TeIn2O4 (Ama2)
functional: ML-r²SCAN, quasi-harmonic to first order
mean linear thermal expansion at 300 K by r2SCAN: 8 10⁻⁶/K

orthorhombic MoFeKO5 (Pnna, No. 52)
functional: ML-r2SCAN
mean linear thermal expansion at 300 K: 16 ppm/K

Co3Mo4IrC8 (Pnma)
functional: ML-r²SCAN, quasi-harmonic to first order
mean linear thermal expansion at 300 K by r2SCAN: 6 10⁻⁶/K

tetragonal In4Ca6Te5Se6 (P4/mbm, No. 127)
functional: ML-r²SCAN+rVV10, quasi-harmonic to first order
mean linear thermal expansion at 300 K by r2SCAN: 15 10⁻⁶/K

tetragonal BiGa2Pt2 (I4/mmm, No. 139)
functional: ML-r²SCAN, quasi-harmonic to first order
mean linear thermal expansion at 300 K by r2SCAN: 14 10⁻⁶/K

hexagonal AlCoB (P-62m, No. 189)
functional: ML-r²SCAN, quasi-harmonic to first order
mean linear thermal expansion at 300 K by r2SCAN: 9 10⁻⁶/K

monoclinic Y2MgO4 (P2/m, No. 10)
functional: ML-r²SCAN, quasi-harmonic to first order
mean linear thermal expansion at 300 K by r2SCAN: 11 10⁻⁶/K

orthorhombic In5Au3Mg (Imm2, No. 44)
functional: ML-r²SCAN, quasi-harmonic to first order
mean linear thermal expansion at 300 K by r2SCAN: 16 10⁻⁶/K

AlSbO4 (Cmmm)
functional: ML-r²SCAN, quasi-harmonic to first order
mean linear thermal expansion at 300 K by r2SCAN: 5 10⁻⁶/K

orthorhombic Ti4ScN5 (Immm, No. 71)
functional: ML-r²SCAN, quasi-harmonic to first order
mean linear thermal expansion at 300 K by r2SCAN: 8 10⁻⁶/K

triclinic In18C9N2O4 (P1, No. 1)
functional: ML-r2SCAN
mean linear thermal expansion at 300 K: 8 ppm/K

trigonal Hf3Te4 (P-3m1, No. 164)
functional: ML-r²SCAN, quasi-harmonic to first order
mean linear thermal expansion at 300 K by r2SCAN: 13 10⁻⁶/K

wurtzite-derived Zn2PN3
functional: ML-r2SCAN
mean linear thermal expansion at 300 K: 5 ppm/K

monoclinic La2Te4O11 (C2/c, No. 15)
functional: ML-r²SCAN, quasi-harmonic to first order
mean linear thermal expansion at 300 K by r2SCAN: 10 10⁻⁶/K

orthorhombic VNb3Pr8Sb4O32 (Fddd, No. 70)
functional: ML-r2SCAN
mean linear thermal expansion at 300 K: 7 ppm/K

cubic ScAgCs2F6 (Fm-3m, No. 225)
functional: ML-r²SCAN, quasi-harmonic to first order
mean linear thermal expansion at 300 K by r2SCAN: 22 10⁻⁶/K

cubic NiS (P213, No. 198)
functional: ML-r²SCAN, quasi-harmonic to first order
mean linear thermal expansion at 300 K by r2SCAN: 9 10⁻⁶/K

tetragonal Cr4Ni2Hf2Si (I4/mmm, No. 139)
functional: ML-r²SCAN, quasi-harmonic to first order
mean linear thermal expansion at 300 K by r2SCAN: 10 10⁻⁶/K

Fe2GeO4 (Fd-3m)
functional: ML-r²SCAN+U
mean linear thermal expansion at 300 K: 7 ppm/K

cubic CaCrVAg (F-43m, No. 216)
functional: ML-r²SCAN, quasi-harmonic to first order
mean linear thermal expansion at 300 K by r2SCAN: 18 10⁻⁶/K

PrNiGe2 (Cmcm)
functional: ML-r²SCAN, quasi-harmonic to first order
mean linear thermal expansion at 300 K by r2SCAN: 11 10⁻⁶/K

PuSiAl2 (Cmcm)
functional: ML-r²SCAN, quasi-harmonic to first order
mean linear thermal expansion at 300 K by r2SCAN: 13 10⁻⁶/K

monoclinic VZn2IO7 (Pc, No. 7)
functional: ML-r2SCAN
mean linear thermal expansion at 300 K: 10 ppm/K

trigonal HfPt2O6 (P-31m, No. 162)
functional: ML-r²SCAN, quasi-harmonic to first order
mean linear thermal expansion at 300 K by r2SCAN: 4 10⁻⁶/K